## Li4P2S7 (space group C2/c), (010) surface, from the bulk band edges
ML-HSE06 hybrid DFT results
ionization potential: 6.62 eV